Surrogate-model predictions

trigonal AgScSe2(0001)/cubic Li2Te(111)
functional: ML-r²SCAN+rVV10
work of separation: 0.88 J/m²

hexagonal Zr5Ge3(0001)/cubic RuAl(111)
functional: ML-r²SCAN+rVV10
work of separation: 4.73 J/m²

cubic TiTc(110)/tetragonal Nd2O2Te(103)
functional: ML-r²SCAN+rVV10
remark: this method failed a lab check: work of separation
work of separation: 1.89 J/m²

Fdd2 Sr3As4(110) on Pnma SrHfO3(010)
functional: ML-r²SCAN+rVV10
work of separation: 0.97 J/m²